Si11H15TmO (P-1, No. 2)
functional: ML-r2SCAN+rVV10
CBM effective mass: 1.42 m₀